Values estimated by a neural network for real and hypothetical materials (not simulated directly)

[ML-r²SCAN+rVV10 with HSE06 band edges] CoB(001) deposited on Er₂O₂Se(011̄1) (remark: this method failed a lab check; 4f levels left out): hole barrier = 1.63 eV
[ML-r²SCAN+rVV10 with HSE06 band edges] Ti₃InN(111) deposited on AlGaN₂(100) [wurtzite (11-20)] (remark: this method failed a lab check): hole barrier = 2.87 eV
[ML-r²SCAN+rVV10 with HSE06 band edges] Sc₅Si₃(101̄0) deposited on ZnWO₄(010) (remark: this method failed a lab check): hole barrier = 4.02 eV
[ML-r²SCAN+rVV10 with HSE06 band edges] Ag(111) deposited on InGaO₃(112̄0) (remark: this method failed a lab check): hole barrier = 2.71 eV
[ML-r²SCAN+rVV10 with HSE06 band edges] Zr(0001) deposited on GaSb(100) (remark: this method failed a lab check): hole barrier = 0.06 eV
[ML-r²SCAN+rVV10 with HSE06 band edges] Im-3m W(111) on Cm AlGa3N4(010) [wurtzite (11-20)] (remark: this method failed a lab check): hole barrier = 2.50 eV
[ML-r²SCAN+rVV10 with HSE06 band edges] LuRh₂(100) deposited on Sr₃GaN₃(0001) (remark: this method failed a lab check): hole barrier = 1.76 eV
[ML-r²SCAN+rVV10 with HSE06 band edges] cubic La(100) deposited on Ar(111) (remark: this method failed a lab check): hole barrier = 8.06 eV
[ML-r²SCAN+rVV10 with HSE06 band edges] Cu(110) deposited on CaMg₂Bi₂(0001), coincidence cell 2 (remark: this method failed a lab check): hole barrier = 0.03 eV
[ML-r²SCAN+rVV10 with HSE06 band edges] TiAl₃(112) deposited on BaMg₂P₂(101̄1), coincidence cell 3 (remark: this method failed a lab check): hole barrier = 1.50 eV
[ML-r²SCAN+rVV10 with HSE06 band edges] PtSi(011) deposited on ZnTe(110) (remark: this method failed a lab check): hole barrier = 0.76 eV
[ML-r²SCAN+rVV10 with HSE06 band edges] TiSi₂(021) (Cmcm) deposited on RbHoSe₂(101̄4) (remark: this method failed a lab check; 4f levels left out): hole barrier = 1.50 eV
[ML-r²SCAN+rVV10 with HSE06 band edges] P4/mbm Hf3Si2(100) on F-43m BAs(110) (remark: this method failed a lab check): hole barrier = 0.45 eV
[ML-r²SCAN+rVV10 with HSE06 band edges] I4/mmm NbPd3(112) on P63mc GaN(0001)B, fit 2 (remark: this method failed a lab check): hole barrier = 2.20 eV
[ML-r²SCAN+rVV10 with HSE06 band edges] hexagonal NbN(101̄0) deposited on LiF(100) (remark: this method failed a lab check): hole barrier = 4.41 eV
[ML-r²SCAN+rVV10 with HSE06 band edges] Pm-3m TmAu(110) on Fm-3m LiI(110) (remark: this method failed a lab check; 4f levels left out): hole barrier = 3.13 eV
[ML-r²SCAN+rVV10 with HSE06 band edges] W₅Si₃(100) deposited on BaS(100) (remark: this method failed a lab check): hole barrier = 2.51 eV
[ML-r²SCAN+rVV10 with HSE06 band edges] Nb(110) deposited on WO₃(001) (remark: this method failed a lab check): hole barrier = 2.57 eV
[ML-r²SCAN+rVV10 with HSE06 band edges] V₂AlC(101̄0) deposited on Ge₂Sb₂Te₅(0001) (remark: this method failed a lab check): hole barrier = 0.31 eV
[ML-r²SCAN+rVV10 with HSE06 band edges] tetragonal MoO₂(101) deposited on WS₂(0001) (remark: this method failed a lab check): hole barrier = 1.19 eV
[ML-r²SCAN+rVV10 with HSE06 band edges] Ag(100) deposited on GaSb(100) (remark: this method failed a lab check): hole barrier = 0.05 eV
[ML-r²SCAN+rVV10 with HSE06 band edges] TaS₂(0001) deposited on trigonal La₂O₃(0001) (remark: this method failed a lab check): hole barrier = 0.81 eV
[ML-r²SCAN+rVV10 with HSE06 band edges] CoSn(101̄0) deposited on RbIO₃(112̄0) (remark: this method failed a lab check): hole barrier = 2.61 eV
[ML-r²SCAN+rVV10 with HSE06 band edges] RhTe(101̄1) deposited on BaBr₂(100) (remark: this method failed a lab check): hole barrier = 2.87 eV